Estimated by a model fitted to DFT

Formula & Symmetry & Case & Functional & Remark & Result \\
\hline
2H-tungsten diselenide & - & (Be$_{W}$ + In$_{W}$) complex & ML-hybrid DFT (HSE06) & shallow levels aren't counted & (−3/−4) transition level above the valence band 1.43 eV \\
alpha-quartz silica & P3$_2$21 & (Li$_{i}$ + Li$_{i}$) complex & ML-predicted hybrid DFT (HSE06) & shallow levels aren't counted & (+2/0) transition level above the valence band 4.97 eV \\
GaN (gallium nitride) & - & (Mo$_{Ga}$ + Nb$_{Ga}$) complex & estimated hybrid DFT (HSE06) & - & binding energy E$_b$ (positive means attraction) for (Mo$_{Ga}$–Nb$_{Ga}$)$^{+3}$ from Mo$_{Ga}^{+1}$ + Nb$_{Ga}^{+2}$ -0.62 eV \\
HfO2 & Pca21 & Sn on Hf's site next to interstitial Cu & ML-predicted hybrid DFT (HSE06) & - & binding energy E$_b$ (positive means attraction) for E$_F$ at the CBM 0.15 eV \\
cubic indium oxide & - & (Mg$_{In}$ + P$_{In}$) complex & surrogate hybrid DFT (HSE06) & - & binding energy E$_b$ (positive means attraction) for (Mg$_{In}$–P$_{In}$)$^{+1}$ from Mg$_{In}^{-1}$ + P$_{In}^{+2}$ 1 eV \\
AlN (aluminum nitride) & - & (Hf$_{Al}$ + Li$_{i}$) complex & ML-estimated hybrid DFT (HSE06) & - & binding energy E$_b$ (positive means attraction) for (Hf$_{Al}$–Li$_{i}$)$^{0}$ from Hf$_{Al}^{-1}$ + Li$_{i}^{+1}$ 1.34 eV \\
Ge (germanium) & - & (Bi$_{Ge}$ + Vac$_{Ge}$) complex & ML-hybrid DFT (HSE06) & - & binding energy E$_b$ (positive means attraction) for (Bi$_{Ge}$–Vac$_{Ge}$)$^{-3}$ from Bi$_{Ge}^{+1}$ + Vac$_{Ge}^{-4}$ 1.75 eV \\
2H-MoS2 & P63/mmc & Mn on Mo's site next to P on S's site & surrogate hybrid DFT (HSE06) & - & binding energy E$_b$ (positive means attraction) for E$_F$ at the CBM -0.45 eV \\
rutile germanium dioxide & - & (Mn$_{i}$ + Mn$_{i}$) complex & ML-predicted hybrid DFT (HSE06) & shallow levels aren't counted & (+1/0) donor level above the valence band 3.25 eV \\
InGaZnO4 & P2/m & Cd on In's site next to Ti on Ga's site, an ordered alloy & ML-hybrid DFT (HSE06) & shallow levels aren't counted & (+1/0) donor level above the valence band 0.29 eV \\
bixbyite scandium oxide & Ia$\bar{3}$ & diffusion of oxygen-site arsenic via oxygen vacancies, singly negative & ML-predicted hybrid DFT (HSE06) & - & migration barrier 3.29 eV \\
ordered Hf$_{0.5}$Zr$_{0.5}$O$_2$ & Pc & (Mg$_{Hf}$ + Vac$_{Hf}$) complex, ordered mixed crystal & surrogate hybrid DFT (HSE06) & - & binding energy E$_b$ (positive means attraction) for (Mg$_{Hf}$–Vac$_{Hf}$)$^{-4}$ from Mg$_{Hf}^{-2}$ + Vac$_{Hf}^{-2}$ 0.07 eV \\
rutile SnO2 & P42/mnm & Al on Sn's site next to Cl on O's site & estimated hybrid DFT (HSE06) & - & binding energy E$_b$ (positive means attraction) for E$_F$ at the CBM 1.1 eV \\
Au (gold) & - & diffusion of gold-site potassium via gold vacancies & surrogate DFT (r2SCAN) & - & migration barrier 1.45 eV \\
Si (silicon) & - & (Ag$_{Si}$ + F$_{i}$) complex & ML-predicted hybrid DFT (HSE06) & shallow levels aren't counted & (0/−1) acceptor level below the conduction band 0.3 eV \\
InP (indium phosphide) & - & (As$_{In}$ + Cu$_{i}$) complex & ML-hybrid DFT (HSE06) & shallow levels aren't counted & (+2/+1) double donor level above the valence band 0.24 eV \\
β-silicon nitride & - & (C$_{N}$ + Lu$_{Si}$) complex & ML-predicted hybrid DFT (HSE06) & - & binding energy E$_b$ (positive means attraction) for (C$_{N}$–Lu$_{Si}$)$^{-2}$ from C$_{N}^{-1}$ + Lu$_{Si}^{-1}$ -1.27 eV \\
monoclinic gallium oxide & - & (B$_{Ga}$ + Ga$_{i}$) complex & ML-hybrid DFT (HSE06) & shallow levels aren't counted & (+3/+1) transition level above the valence band 3.38 eV \\
CdTe (cadmium telluride) & - & (Cl$_{Te}$ + C$_{i}$) complex & ML-hybrid DFT (HSE06) & - & binding energy E$_b$ (positive means attraction) for neutral defects 0.67 eV \\
zircon-type ZrSiO$_4$ & I4$_1$/amd & nitrogen hopping between interstitial positions, singly negative & surrogate DFT (r2SCAN) & - & migration barrier 1.34 eV \\
C (carbon) & Fd$\bar{3}$m & (Cr$_{C}$ + K$_{i}$) complex & surrogate hybrid DFT (HSE06) & - & binding energy E$_b$ (positive means attraction) for (Cr$_{C}$–K$_{i}$)$^{0}$ from Cr$_{C}^{-1}$ + K$_{i}^{+1}$ 2.24 eV \\
tetragonal tin monoxide & P4/nmm & arsenic hopping between interstitial positions, singly negative & ML-predicted DFT (r2SCAN) & - & migration barrier 0.96 eV \\
Al2O3 & C2/m & Lu migration by the interstitial mechanism, θ-phase, charge +3 & ML-DFT (r2SCAN) & - & migration barrier 1.55 eV \\
BN (boron nitride) & F$\bar{4}$3m & (Mg$_{B}$ + Ta$_{B}$) complex & estimated hybrid DFT (HSE06) & shallow levels aren't counted & (0/−1) acceptor level above the valence band 4.74 eV \\
cuprite cuprous oxide & Pn$\bar{3}$m & ruthenium hopping between interstitial positions, singly positive & ML-predicted DFT (r2SCAN) & - & migration barrier 1.01 eV \\
zinc-blende Si$_{0.5}$Ge$_{0.5}$ & - & (Bi$_{Si}$ + Sn$_{Ge}$) complex, ordered mixed crystal & estimated hybrid DFT (HSE06) & - & binding energy E$_b$ (positive means attraction) for (Bi$_{Si}$–Sn$_{Ge}$)$^{+1}$ from Bi$_{Si}^{+1}$ + Sn$_{Ge}^{0}$ 0.04 eV \\
cubic boron arsenide & - & (Cl$_{i}$ + Cl$_{i}$) complex & surrogate hybrid DFT (HSE06) & shallow levels aren't counted & (+1/0) donor level above the valence band 0.44 eV \\
AlAs (aluminum arsenide) & - & (Si$_{Al}$ + Ni$_{i}$) complex & estimated hybrid DFT (HSE06) & - & binding energy E$_b$ (positive means attraction) for neutral defects 0.13 eV \\
ceria (CeO2) & Fm-3m & F on O's site next to Ga on Ce's site & ML-estimated hybrid DFT (HSE06) & shallow levels aren't counted & (+1/0) donor level above the valence band 0.65 eV \\
monoclinic zirconia & P2$_1$/c & (S$_{O}$ + Sc$_{Zr}$) complex & ML-predicted hybrid DFT (HSE06) & shallow levels aren't counted & (+1/−1) transition level above the valence band 2.25 eV \\
hexagonal lanthanum oxide & - & (Mg$_{La}$ + Y$_{La}$) complex & surrogate hybrid DFT (HSE06) & - & binding energy E$_b$ (positive means attraction) for neutral defects 0.14 eV \\
4H-silicon carbide & P6$_3$mc & (Be$_{Si}$ + Na$_{Si}$) complex & ML-predicted hybrid DFT (HSE06) & - & binding energy E$_b$ (positive means attraction) for neutral defects 1.48 eV \\